Surrogate-model predictions

Calculations on a tetragonal CaHCl(001)/orthorhombic Sr2Ta2O7(010) stack with surrogate r2SCAN+rVV10 yield a work of separation per unit area of 0.5 J/m^2. Calculations on a tetragonal Zr3Si(100)/cubic GaP(100) stack with surrogate r2SCAN+rVV10 (remark: this method failed a lab check: work of separation) yield a work of separation per unit area of 3.8 J/m^2. With surrogate r2SCAN+rVV10, we obtain for an orthorhombic LaGaO3(001)/cubic GaN(110) stack a work of separation per unit area of 2.5 J/m^2. With surrogate r2SCAN+rVV10, we obtain for a tetragonal NbIr(101)/cubic PtAl(110) stack a work of separation per unit area of 3.7 J/m^2. Calculations on a cubic NdCd(100)/cubic LiCl(100) stack with surrogate r2SCAN+rVV10 (remark: this method failed a lab check: work of separation) yield a work of separation per unit area of 0.5 J/m^2. Calculations on a cubic Bi2Sn2O7(110)/trigonal Te(10-10) stack with surrogate r2SCAN+rVV10 yield a work of separation per unit area of 0.2 J/m^2. Calculations on Pm-3m Fe4N(110) on I41/a SrZnF4(001) with surrogate r2SCAN+rVV10 (remark: this method failed a lab check: work of separation) yield a work of separation per unit area of 1 J/m^2. With surrogate r2SCAN+rVV10, we obtain for an orthorhombic PtSi(101)/monoclinic Ni3Sn4(100) stack a work of separation per unit area of 3 J/m^2. Calculations on a hexagonal Sm(0001)/orthorhombic ZrSi(010) stack with surrogate r2SCAN+rVV10 yield a work of separation per unit area of 2.6 J/m^2. With surrogate r2SCAN+rVV10, we obtain for P63/mcm Hf5Si3(10-10) on I-42d CuInS2(110) (remark: this method failed a lab check: work of separation) a work of separation per unit area of 2.8 J/m^2. With surrogate r2SCAN+rVV10, we obtain for a hexagonal TaB2(10-12)/cubic ScSb(100) stack a work of separation per unit area of 2.1 J/m^2. Calculations on a hexagonal Zr2InN(0001)/tetragonal Cu2ZnGeSe4(101) stack with surrogate r2SCAN+rVV10 (remark: this method failed a lab check: work of separation) yield a work of separation per unit area of 3.3 J/m^2. Calculations on Be(0001) on B-ended VB2(0001) (aluminium diboride structure) with surrogate r2SCAN+rVV10 (remark: this method has passed no lab check, and failed one on pairs that react) yield an interface separation energy of 3.3 J/m^2. With surrogate r2SCAN+rVV10, we obtain for the interface between Ni(111) and WSi2(110) (remark: this method has passed no lab check, and failed one on pairs that react) an interface separation energy of 4.5 J/m^2. Calculations on I4/mcm Zr2Si(101) on Fm-3m SrS(100) with surrogate r2SCAN+rVV10 (remark: this method failed a lab check: work of separation) yield a work of separation per unit area of 1.2 J/m^2. Calculations on a trigonal TiSe2(0001)/cubic ThTe(110) stack with surrogate r2SCAN+rVV10 yield a work of separation per unit area of 1.6 J/m^2.